Machine-learning estimates, not calculations

Task: estimate the ML-predicted HSE result for Ti on Hf's site next to interstitial Be in monoclinic HfO2 (P21/c) (remark: shallow levels aren't counted).
Answer: transition level above valence band (0/-1) 4.82 eV

Task: estimate the ML-estimated HSE result for the La_Al–Te_O center in α-alumina (remark: shallow levels aren't counted).
Answer: transition level above valence band (+2/+1) 2.05 eV